According to ML-r2SCAN meta-GGA, AgPdAmO6 [P-31c, no. 163] has an estimated bandgap of 0.00 eV.
According to ML-r2SCAN+rVV10 with HSE06 band edges, the TiB (101)/RbSmSe2 (10-14) interface, fit 2 (remark: this method failed a lab check; 4f levels left out) has a barrier height ΦBn of 0.34 eV.
According to ML-r2SCAN+rVV10, a-Y24.8Nb9.3Si1.8O64.1 (remark: a learned potential made the glass) has a formation energy of -3.57 eV per atom.
At the ML-r2SCAN+rVV10 level, Sc3IrSe6 [Fdd2] shows a K0 of 64 GPa.
At the ML-r2SCAN with HSE06 band edges level, the point defect F_S in CuCdGaS3 [Cm, no. 8] (remark: further charges may be stable) shows a charge-state transition level (−/0) referenced to the VBM of 1.28 eV.
According to ML-r2SCAN meta-GGA, a single tellurium impurity atom in bcc W has a ΔH_sol (elemental solute reference) of 3.34 eV.
At the ML-r2SCAN+rVV10 level, Ar (111) on top of cubic GaN (111)A (remark: this method failed a lab check) shows an ideal work of separation of 0.18 J m⁻².
According to ML-DD-RSH-CAM, the point defect Li_Hg in BaHg3Sc2Os2O12 [Pn-3, no. 201] (remark: further charges may be stable) has a charge-state transition level (−/0) referenced to the VBM of 0.62 eV.
According to ML-r2SCAN+rVV10, In7AlAs8 [Ibam, no. 72] has an estimated bandgap of 0.24 eV.
According to ML-r2SCAN meta-GGA, Li2Ca8O9 [R-3m, no. 166] has a formation energy from the elements of -3.01 eV per atom.
At the ML-DFT-LDA level, Sm14V3Co3Ge3Rh9 [I-4m2, no. 119] shows a K0 of 109 GPa.
According to ML-HSE06 + spin-orbit coupling, the Mg0.3125Hg0.6875Se/InP heterojunction, pseudomorphic on GaAs(001) (remark: this method failed a lab check) has a conduction band lineup (InP measured from Hg0.6875Mg0.3125Se) of 0.82 eV.
According to ML-RPBE, HfTi5Nb3Au(11-1) [Pm, no. 6] has an OH adsorption energy (RPBE) of -2.13 eV.
According to ML-r2SCAN+rVV10, a-P15Hf14Al2.2O68.8 (remark: a learned potential made the glass) has a formation energy of -3.05 eV per atom.
At the ML-r2SCAN meta-GGA level, the (131) surface of Mn2MgPd2 [Cmmm] shows a surface formation energy of 1.35 J m⁻².
At the ML-r2SCAN+rVV10 level, Sr2H2S [P-3m1, no. 164] shows a shear modulus of elasticity of 30.4 GPa.